Estimated by a model fitted to DFT

Formula & Method & Remark & W_sep [J/m^2] \\
\hline
MgSe(100) on SrMoO4(001) & ML-estimated r2SCAN+rVV10 & - & 0.99 \\
TbNiSb(110) on Ba2PCl(10-14) & ML-estimated r2SCAN+rVV10 & - & 1.04 \\
V2B3(111) on ZrTe3(001) & ML-estimated r2SCAN+rVV10 & - & 1 \\
SrMg2N2(0001) on SiC(110) (F-43m) & ML-estimated r2SCAN+rVV10 & - & 2.37 \\
HoMg(110) on YbIn(110) & ML-estimated r2SCAN+rVV10 & - & 2.14 \\
NbB(111) (CrB structure) covered by Pd(111) & ML-estimated r2SCAN+rVV10 & this method has passed no lab check, and failed one on pairs that react & 4.5 \\
P-62m Pd2Si(11-21) on P42/mnm ZnF2(101) & ML-estimated r2SCAN+rVV10 & this method failed a lab check: work of separation & 0.92 \\
ThN(100) on hexagonal ZnS(10-10) & ML-estimated r2SCAN+rVV10 & this method failed a lab check: work of separation & 1.31 \\
P42/mnm MoO2(001) on Pm-3m Po(100) & ML-estimated r2SCAN+rVV10 & - & 1.01 \\
Fm-3m Co2FeGa(100) on Fd-3m ZnAl2O4(100) & ML-estimated r2SCAN+rVV10 & this method failed a lab check: work of separation & 2.76 \\
AlB2-type YSi2(10-10) on YSe(100) & ML-estimated r2SCAN+rVV10 & - & 1.56 \\
P-31m Ta2N(10-10) on P42/nmc HfO2(001) & ML-estimated r2SCAN+rVV10 & this method failed a lab check: work of separation & 3.13 \\
Fm-3m Au(110) on R-3m GaGeTe(0001) & ML-estimated r2SCAN+rVV10 & this method failed a lab check: work of separation & 0.73 \\
Sr2Nb5O9(001) on V8N(100) & ML-estimated r2SCAN+rVV10 & - & 2.7 \\
MgH2(100) on ScNiBi(110) & ML-estimated r2SCAN+rVV10 & - & 1.39 \\
YAg(111) on Ti8C5(01-12) & ML-estimated r2SCAN+rVV10 & - & 2.27 \\
HoTe(100) on Ca2Sn(100) & ML-estimated r2SCAN+rVV10 & this method failed a lab check: work of separation & 0.83 \\
trigonal La2O3(0001) on Ga2Te5(100) & ML-estimated r2SCAN+rVV10 & - & 0.4 \\
TiSe(10-10) on Cu2CdSiSe4(110) & ML-estimated r2SCAN+rVV10 & this method failed a lab check: work of separation & 0.31 \\
Zr(10-10) on Ta2N(10-10) & ML-estimated r2SCAN+rVV10 & - & 4.62 \\
Fm-3m DyH2(111) on F-43m SiC(100) & ML-estimated r2SCAN+rVV10 & this method failed a lab check: work of separation & 3.47 \\
Ta-terminated TaN(0001) (tungsten carbide structure) covered by Al3Sc(111) & ML-estimated r2SCAN+rVV10 & this method has passed no lab check, and failed one on pairs that react & 4.26 \\
bcc W(110) on Ga2AsP(001) [zincblende (100)] & ML-estimated r2SCAN+rVV10 & this method failed a lab check: work of separation & 2.79 \\
LaH2(111) on GaAs(111)B & ML-estimated r2SCAN+rVV10 & this method failed a lab check: work of separation & 2 \\